# Predictions of a model fitted to DFT for materials that may not exist

Calculations on Ta2Ti2As2CN (P2, #3) with ML-DFT (r2SCAN) yield a plasma frequency ωp of 3.2 eV. With ML-r²SCAN+rVV10, we obtain for magnesium orthogermanate (111) (Fd-3m) deposited on Pb2OClF (001) (Cmme), lattice match 2 (remark: this method failed a lab check) a separation work of 1.6 J m-2. With ML-DFT (r2SCAN), we obtain for a neutral Rh vacancy in Rh3PtSi4 (P21/m) (Rh-rich) a formation energy E_f of 2.5 eV. Calculations on La18.6Hf13Bi4.1Si1.5O62.9 glass with ML-r²SCAN+rVV10 (remark: a learned potential made the glass) yield a dens. of 7.4 g/cm3. With an ML model of a learned potential, we obtain for amorphous Si59La41 oxynitride with 5% N a dens. of 4.2 g/cm3. With ML-DFT (r2SCAN), we obtain for Ti3Cu2Ni6P6W3 (P4/mmm) a predicted band gap of 0.0 eV. With ML-DFT (r2SCAN), we obtain for LiSnO3 (P21/c, #14) a high-frequency dielectric constant ε∞ (r2SCAN) of 3.7. Calculations on HgBr2 (P42/nmc, #137) with ML-HSE06+D3 yield a formation energy per atom of -0.5 eV/atom. With ML-DFT (r2SCAN), we obtain for the (010) surface of Hf2Pt2InBi (P1) (from the bulk band edges) an ionisation energy of 4.3 eV. Calculations on a PdCu contact on silicon (100), with O segregated at the interface with ML-DFT (r2SCAN) yield an interfacial energy of -1.6 J m-2. Calculations on La2PdMnO6 (C2/m, #12) with ML-hybrid DFT (HSE06) yield a predicted band gap of 1.6 eV. Calculations on the (111) surface of Cu6GeWS8 (F-43m) (from the bulk band edges) with ML-hybrid DFT (HSE06) yield an ionisation energy of 5.7 eV.